Estimated by a model fitted to DFT

{"compound": "rhombohedral LaAlO3", "space_group": "R-3c", "system": "In on La's site next to interstitial Fe", "method": "ML-HSE06 hybrid DFT", "Eb (positive = bound) for In_La[0] + Feᵢ[0] → (In_La-Feᵢ)[0] [eV]": 0.48}
{"compound": "monoclinic HfO₂", "space_group": "No. 14", "system": "beryllium–chromium complex (Be_Hf–Crᵢ)", "method": "ML-estimated HSE06 hybrid DFT", "Eb (positive = bound) for Be_Hf[-2] + Crᵢ[0] → (Be_Hf-Crᵢ)[-2] [eV]": 1.21}
{"compound": "GaN", "system": "yttrium–vacancy complex (YGa–VGa)", "method": "ML-estimated HSE06 hybrid DFT", "Eb (positive = bound) for Y_Ga[0] + V_Ga[+1] → (Y_Ga-V_Ga)[+1] [eV]": 0.46}
{"compound": "monoclinic Ga₂O₃", "system": "yttrium–gallium complex (Y_Ga–Gaᵢ)", "method": "ML-estimated HSE06 hybrid DFT", "Eb (positive = bound) for Y_Ga[0] + Gaᵢ[+1] → (Y_Ga-Gaᵢ)[+1] [eV]": 0.23}
{"compound": "beta-Si₃N₄", "system": "sulfur–scandium complex (SN–ScSi)", "method": "estimated HSE06 hybrid DFT", "Eb (positive = bound) for EF = Ev + Eg/2 [eV]": 0.89}
{"compound": "anatase (TiO₂)", "system": "scandium–chromium complex (Sc_Ti–Crᵢ)", "method": "estimated HSE06 hybrid DFT", "Eb (positive = bound) for Sc_Ti[-1] + Crᵢ[+6] → (Sc_Ti-Crᵢ)[+5] [eV]": 0.81}
{"compound": "Si", "system": "nitrogen–silicon complex (N_Si–Siᵢ)", "method": "ML-predicted HSE06 hybrid DFT", "Eb (positive = bound) for N_Si[-1] + Siᵢ[0] → (N_Si-Siᵢ)[-1] [eV]": 3.81}
{"compound": "InGaZnO4", "space_group": "P2/m", "system": "Ba on Zn's site next to Ta on Zn's site, an ordered alloy", "method": "ML-estimated HSE06 hybrid DFT", "Eb (positive = bound) for Ba_Zn[0] + Ta_Zn[+2] → (Ba_Zn-Ta_Zn)[+2] [eV]": 0.14}